Estimates for ideal, clean interfaces

crystal	functional	remark	result
Fd-3m CoAl2O4(110) on Fm-3m Rb2S(110)	estimated r2SCAN+rVV10	-	work of separation per unit area 1.14 J m⁻²
SrTiO3(100)/La2O2S(01-11) stack	estimated r2SCAN+rVV10	-	work of separation per unit area 1.51 J m⁻²
Mo5Si3(101) with an Ir(001) overlayer	estimated r2SCAN+rVV10	this method has passed no lab check, and failed one on pairs that react	interface separation energy 5.45 J m⁻²
Hf2S(10-12)/P(010) stack	estimated r2SCAN+rVV10	this method failed a lab check: work of separation	work of separation per unit area 2.82 J m⁻²
Pd4S(001)/TiSi2(010) (Cmcm) stack	estimated r2SCAN+rVV10	-	work of separation per unit area 4.53 J m⁻²
α-silicon nitride-type Si3N4(10−10) with a Rh(111) overlayer	estimated r2SCAN+rVV10	this method failed its lab check	interface separation energy 2.82 J m⁻²
NbTe4(110)/LaCuO3(10-14) stack	estimated r2SCAN+rVV10	-	work of separation per unit area 0.64 J m⁻²
P63/mmc Ru(10-10) on P21/c TaON(100)	estimated r2SCAN+rVV10	this method failed a lab check: work of separation	work of separation per unit area 1.72 J m⁻²
NbB2(10-11)/LaNi2(111) stack	estimated r2SCAN+rVV10	-	work of separation per unit area 2.86 J m⁻²
Sn(110)/AlInAs2(100) [zincblende (110)] stack	estimated r2SCAN+rVV10	this method failed a lab check: work of separation	work of separation per unit area 0.87 J m⁻²
I41md NbAs(001) on Im-3m V(110)	estimated r2SCAN+rVV10	-	work of separation per unit area 4.89 J m⁻²
PbClF(001)/NaHoS2(10-14) stack	estimated r2SCAN+rVV10	-	work of separation per unit area 0.61 J m⁻²